Machine-learning estimates, not calculations

{"formula": "CSi", "sg": "P6₃mc", "case": "diffusion of interstitial tungsten, 4H, 1+ charge state", "xc": "surrogate r2SCAN", "migration barrier [eV]": 2.51}